Bi20Ag12Te68 glass was studied in ML-r2SCAN+rVV10 (remark: a learned potential made the glass), where its formation energy equals -0.01 eV/atom.

Within ML-DFT (r2SCAN), the Zr3Ir–diamond(110) interface is found to have an interface energy of 2.99 J/m².

Within ML-r2SCAN, quasi-harmonic to first order, cubic Cs4Re6O19 [I23, cubic] is found to have a mean linear thermal expansion at 300 K by r2SCAN of 6.9 10⁻⁶/K.

Within ML-DFT (r2SCAN), Ba6Si3Te2O18 [Immm] is found to have a bulk modulus of 84 GPa.